Machine-learning estimates (not calculations)

crystal & space group & theory & remark & top optical phonon [cm⁻¹] \\
\hline
monoclinic Ca2O5Se & C2/c, monoclinic & ML-r2SCAN & without LO-TO splitting & 797 \\